Note: every value here is a machine-learned estimate of the named method's result; none was calculated or measured. Some random noise has been added.

The ML-estimated r2SCAN+rVV10 prediction for the relaxed adhesion energy (work per area to split the interface, minimized over which surface keeps the impurity) of V(110) on orthorhombic perovskite-type LaInO3(100) with C at a dose of 9.6e14 cm^-2 where the two meet (remark: this method failed a lab check: a work of adhesion's change between two substrates) is about 1.26 J/m².
Next is the CuPd(110)-on-Sr-ended cubic perovskite-type SrVO3(001) interface carrying 11.0 H atoms per square nanometre (remark: this method has passed no lab check, and failed one on pairs that react), where ML-estimated r2SCAN+rVV10 puts the separation energy per unit area (after relaxation, impurity kept on the side that minimizes the energy) at 1.41 J/m².
The ML-estimated r2SCAN relaxed film-substrate work of separation for Ag(001) deposited over Cr at 0.22 monolayer coverage on TiC(001) (rock salt structure) (remark: not checked against measurements) is 1.43 J/m2.
Going by ML-estimated r2SCAN, the work of separation (relaxed, with the impurity staying on whichever surface gives the lower energy) for N-ended ε-Fe2N-type Ta2N(11-21) coated with Ca(111), with B impurities at 2.0e14 cm⁻² at the boundary (remark: not checked against measurements) should be about 2.0 J/m2.
Note on the Al(001)/cubic perovskite-type SrVO3(110) interface after the addition of H at an areal density of 2.4 nm^-2 (remark: this method has passed no lab check, and failed one on pairs that react): film-substrate work of separation (including relaxation, with the impurity remaining on the surface where it is more stable) with ML-estimated r2SCAN+rVV10 is 1.3 J/m².
The ML-estimated r2SCAN+rVV10 value of the relaxed work of separation (cost per unit area of detaching the film, with the impurity on the more favourable face) for the Rh(001)-on-fluorite-type ThO2(111) interface carrying 12.9 atoms/nm² of F (remark: this method failed a lab check: a work of adhesion's change between two substrates) is 1.5 J/m2.
The ML-estimated r2SCAN work of separation (relaxed separated slabs minus the joined interface, per unit area, with the impurity on its preferred side) for the interface between Co(0001) and Ti-ended Ti5Si3(0001) (Mn5Si3 structure) containing Cl at a coverage of 0.67 ML (remark: not checked against measurements) is about 1.1 J/m².
This section concerns Cu(111) in contact with B-ended aluminium diboride-type NbB2(0001) across an interface containing 9.3 atoms/nm² of N (remark: this method has passed no lab check, and failed one on pairs that react), whose relaxed work of adhesion in ML-estimated r2SCAN+rVV10 is about 1.10 J/m².
With ML-estimated r2SCAN, the work of separation for Cu(001) deposited over P at a dose of 8.5e14 cm^-2 on TaSi2(0001) (C40 structure) (remark: not checked against measurements) is 2.07 J/m².
Our ML-estimated r2SCAN+rVV10 estimate of the work of separation (relaxed separated slabs minus the joined interface, per unit area, with the impurity on its preferred side) for the W(110)-on-Ta-ended tungsten carbide-type TaN(0001) interface carrying S at 0.14 monolayer coverage (remark: this method has passed no lab check, and failed one on pairs that react) is 4.7 J/m2.
For the Co(0001)/HfO2(001) (tetragonal zirconia structure) interface after the addition of F impurities at 4.7e14 cm⁻² (remark: not checked against measurements), the relaxed separation work expected from ML-estimated r2SCAN is 1.7 J/m².
Going by ML-estimated r2SCAN+rVV10, the interfacial work of separation for the Hf(0001)/Hf-ended aluminium diboride-type HfB2(0001) boundary decorated with C at 1 monolayer coverage (remark: this method has passed no lab check, and failed one on pairs that react) should be 5.1 J/m².
The ML-estimated r2SCAN number for the relaxed adhesion energy (work per area to split the interface, minimized over which surface keeps the impurity) of a film of Al(111) on tugarinovite-type MoO2(010) with 12.4 S atoms per square nanometre at the interface (remark: not checked against measurements) is about 0.4 J/m².
